Machine-learning estimates, not calculations

- cubic SiC (#216), interstitial F diffusion, 3C, q=+1: surrogate r²SCAN migration barrier 2.4 eV
- wurtzite GaN (P63mc), interstitial Ga next to interstitial H: surrogate HSE binding energy (positive if they attract) (between neutral defects) 2.5 eV
- orthorhombic HfO<sub>2</sub> (#29), interstitial As diffusion, polar orthorhombic, q=+3: ML-estimated HSE migration barrier 2.18 eV
- ZnTe, migration of the S<sub>Te</sub>–v<sub>Te</sub> pair, q=0: ML-r²SCAN migration barrier 1.92 eV
- α-Al2O3 (R-3c), Mn on Al's site next to interstitial C: ML-HSE binding energy (positive if they attract) (Mn_Al(-1) + C_i(0) → Mn_Al–C_i(-1)) 1.06 eV
- bixbyite Sc<sub>2</sub>O<sub>3</sub>, pair made of F replacing O and an interstitial Cu atom: estimated HSE binding energy (positive if they attract) (F_O(+1) + Cu_i(+1) → F_O–Cu_i(+2)) -0.12 eV
- monoclinic Ga<sub>2</sub>O<sub>3</sub> (#12), interstitial Ta diffusion, β-phase, q=+2: ML-r²SCAN migration barrier 1.36 eV
- BN (F-43m), Y migration by the interstitial mechanism, zinc-blende, charge +3: ML-HSE migration barrier 2.6 eV
- CaF2 (Fm-3m), Ta migration by the interstitial mechanism, fluorite-type, charge +5: ML-predicted r²SCAN migration barrier 2.95 eV
- ZnO, pair made of Be replacing Zn and Ca replacing Zn: ML-HSE binding energy (positive if they attract) (Be_Zn(0) + Ca_Zn(0) → Be_Zn–Ca_Zn(0)) 0.18 eV
- 2H-MoS<sub>2</sub> (#194), pair made of Ca replacing Mo and Nb replacing Mo: ML-HSE (remark: shallow levels aren't counted) transition level above valence band (-2/-3) 1.15 eV
- ZrSiO4 (I41/amd), Ca on Si's site next to P on O's site: ML-predicted HSE (remark: shallow levels aren't counted) transition level above valence band (+4/+3) 1.39 eV